Machine-learning estimates, not calculations

## Pd$_{4}$S(001)/Ta(100) interface
ML-estimated r2SCAN+rVV10 results
interface separation energy: 5.31 J/m^2

## ThTe(110)/Mg(0001) interface
ML-estimated r2SCAN+rVV10 results
interface separation energy: 1.15 J/m^2

## GaSb(100)/YNiSb(110) interface
ML-estimated r2SCAN+rVV10 results
interface separation energy: 1.68 J/m^2

## P63/mmc Be(0001) on Pnma CuSbS2(001)
ML-estimated r2SCAN+rVV10 results
remark: this method failed a lab check: work of separation
interface separation energy: 0.88 J/m^2

## P4/mmm K2PtCl4(111) on I-42d ZnSiAs2(110)
ML-estimated r2SCAN+rVV10 results
interface separation energy: 0.31 J/m^2

## BiOI(001)/Rb$_{3}$AuO(100) interface
ML-estimated r2SCAN+rVV10 results
interface separation energy: 0.34 J/m^2

## P63mc BeO(10-10) on P63/mmc LaSeF(10-10)
ML-estimated r2SCAN+rVV10 results
interface separation energy: 1.03 J/m^2

## Pm-3m PrCd(110) on P63/mmc CuScO2(11-20)
ML-estimated r2SCAN+rVV10 results
remark: this method failed a lab check: work of separation
interface separation energy: 1.71 J/m^2